Task: estimate the ML-DFT (r2SCAN) result for YCr2Pb3S9 (space group Pnma).
Answer: bulk modulus K 56 GPa